Estimated by a model fitted to DFT

When N at an O site next to a Fe atom at an interstitial site in m-HfO2 is calculated with ML-predicted HSE06 (remark: shallow levels aren't counted), the ε(+7/+6) − E_V is 0.61 eV.
When B on C's site next to Cr on C's site in 4H-SiC is calculated with ML-estimated HSE06 (remark: shallow levels aren't counted), the +2/+1 level, VBM-referenced is 0.07 eV.